Crystal & Symmetry & Case & Functional & Remark & Result \\
\hline
Al0.9375Ga0.0625Sb/AlSb on InAs(001) & - & - & ML-HSE06 + spin-orbit coupling & this method failed a lab check & hole barrier from the first layer into the second 0.03 eV \\
orthorhombic Rb$_{2}$Se & No. 62 & - & ML-r2SCAN, quasi-harmonic to first order & - & mean linear thermal expansion at 300 K by r2SCAN 29.9 10⁻⁶/K \\
monoclinic ScTa$_{2}$Fe$_{3}$ & No. 12 & (001)-oriented surface & ML-DFT (r2SCAN) & - & work function 3.01 eV \\
amorphous Si$_{0.92}$Sr$_{0.08}$O$_{1.47}$N$_{0.3}$ & - & - & an ML model of a learned potential & - & density 2.58 g/cm³ \\
a-Ga$_{0.6}$Hf$_{0.4}$O$_{1.7}$ on top of 1L WSe$_{2}$ & - & - & ML-r2SCAN with hybrid band edges & a learned potential made the glass; this method failed a lab check & electron barrier 0.36 eV \\
monoclinic Mg$_{2}$Pd$_{4}$Ru$_{3}$O$_{12}$ & No. 12 & - & ML-r2SCANh & - & static dielectric constant 12.7 \\
film of cubic Si (100) on rhombohedral Sr$_{2}$NI (0001) & - & - & ML-r2SCAN+rVV10 with HSE06 band edges & - & valence offset (film less substrate) 1.07 eV \\
CaCuSbSe3 & P21/m & - & ML-r2SCAN+rVV10 & - & hole mass 1.29 m_e \\